ML estimates (not simulated directly):

We ran an ML model of a learned potential on amorphous GeSbS (atomic ratio Ge:Sb:S = 16:30:54) and found that its density is 3.84 g/cm³. When amorphous Si–Ta–O–N (28.4 at.% Si, 6.2 at.% Ta, 50.9 at.% O and 14.4 at.% N) is calculated with an ML model of a learned potential, the density is 3.42 g/cm³. When amorphous Si–Ta–O–N (26.2 at.% Si, 6.6 at.% Ta, 63.8 at.% O and 3.4 at.% N) is calculated with an ML model of a learned potential, the density is 3.24 g/cm³. We ran an ML model of a learned potential on amorphous GaGeSeS (atomic ratio Ga:Ge:Se:S = 9:44:10:37) and found that its density is 3.93 g/cm³. When amorphous AsSbS (atomic ratio As:Sb:S = 47:4:49) is calculated with an ML model of a learned potential, the density is 3.36 g/cm³. When amorphous Si–Sr–Al–Mg–O (17.7 at.% Si, 15.7 at.% Sr, 4 at.% Al, 2.8 at.% Mg and 59.8 at.% O) is calculated with an ML model of a learned potential, the density is 3.38 g/cm³. We ran an ML model of a learned potential on amorphous GaGeSiS (atomic ratio Ga:Ge:Si:S = 7:24:53:16) and found that its density is 3.75 g/cm³. When amorphous AsSeS (atomic ratio As:Se:S = 17:7:76) is calculated with an ML model of a learned potential, the density is 2.54 g/cm³. When amorphous As41Te42Se17 is calculated with an ML model of a learned potential, the density is 5.07 g/cm³. We ran an ML model of a learned potential on amorphous Si–Ca–O (28.3 at.% Si, 7.5 at.% Ca and 64.2 at.% O) and found that its density is 2.46 g/cm³. When amorphous La43Al34Si23 oxide is calculated with an ML model of a learned potential, the density is 4.46 g/cm³. When amorphous GeSiAsSeS (atomic ratio Ge:Si:As:Se:S = 24:15:19:5:37) is calculated with an ML model of a learned potential, the density is 3.15 g/cm³. We ran an ML model of a learned potential on amorphous AlGaTeSe (atomic ratio Al:Ga:Te:Se = 31:17:30:22) and found that its density is 4.37 g/cm³. We ran an ML model of a learned potential on amorphous SbSeS (atomic ratio Sb:Se:S = 16:35:49) and found that its density is 3.63 g/cm³. We ran an ML model of a learned potential on amorphous Si₈Sb₃₆S₅₆ (at.%) and found that its density is 3.66 g/cm³. When amorphous Mg–Al–Si–O (25.3 at.% Mg, 16 at.% Al, 3.1 at.% Si and 55.6 at.% O) is calculated with an ML model of a learned potential, the density is 2.87 g/cm³. We ran an ML model of a learned potential on amorphous Mg–Si–La–O (21.7 at.% Mg, 12.9 at.% Si, 7.1 at.% La and 58.2 at.% O) and found that its density is 3.64 g/cm³. We ran an ML model of a learned potential on amorphous AsSbSe (atomic ratio As:Sb:Se = 48:12:40) and found that its density is 4.60 g/cm³. When amorphous Y56Si35Ti9 oxynitride with 14% N is calculated with an ML model of a learned potential, the density is 4.26 g/cm³. We ran an ML model of a learned potential on amorphous La–Sr–Si–O (29.9 at.% La, 9.5 at.% Sr, 2.1 at.% Si and 58.5 at.% O) and found that its density is 5.41 g/cm³. When amorphous Sc–Si–Y–O (16.4 at.% Sc, 13.8 at.% Si, 7.1 at.% Y and 62.8 at.% O) is calculated with an ML model of a learned potential, the density is 3.58 g/cm³. When amorphous AsSbTe (atomic ratio As:Sb:Te = 22:23:55) is calculated with an ML model of a learned potential, the density is 5.80 g/cm³. When amorphous Si–Sr–Al–Y–O (13.1 at.% Si, 11.5 at.% Sr, 11.1 at.% Al, 4 at.% Y and 60.3 at.% O) is calculated with an ML model of a learned potential, the density is 3.46 g/cm³. When amorphous Si65Y35 oxynitride with 35% N is calculated with an ML model of a learned potential, the density is 3.68 g/cm³.